Properties predicted by machine learning for real and hypothetical materials.

We ran ML-r2SCAN on Ta2AgIr5Ru10W2 [Cmmm, no. 65] and found that its C11 is 525 GPa.
We ran ML-r2SCAN on Ca4ZrHf3Ge4O20 [P-1] and found that its C11 is 218 GPa.
We ran ML-r2SCAN on intermetallic Ni3Ag3Au2 [Pmmm, no. 47] and found that its C11 is 188 GPa.
We ran ML-r2SCAN on intermetallic YPd3Sn4 [Immm, no. 71] and found that its C11 is 142 GPa.
We ran ML-r2SCAN+rVV10 on Ni2Zr3S6 [P1] and found that its C11 is 162 GPa.
When Y6Ge2ZrTe3 [P4/nmm, no. 129] is calculated with ML-r2SCAN+rVV10, the C11 is 123 GPa.
We ran ML-r2SCAN on LaGeAl2 [R-3m, no. 166] and found that its C11 is 131 GPa.
When Ta2Nb4V5C8 [R-3m] is calculated with ML-r2SCAN, the C11 is 518 GPa.
When Sc4Au2O9 (scandium gold oxide) [Pbcn, no. 60] is calculated with ML-r2SCAN, the C11 is 241 GPa.
We ran ML-r2SCAN+U+rVV10 on Ga2CrCl8 (gallium chromium chloride) [Pca2_1, no. 29] and found that its C11 is 24 GPa.
We ran ML-r2SCAN on intermetallic Ca6PdAl5 [Immm, no. 71] and found that its C11 is 73 GPa.
We ran ML-r2SCAN on Hf9MgCr3Ga4Co6 [P31m] and found that its C11 is 228 GPa.